compound	method	remark	n-SBH [eV]
CuAl/β-Ga2O3(-201) interface	ML-r2SCAN with HSE06 band edges	this method failed a lab check	-0.32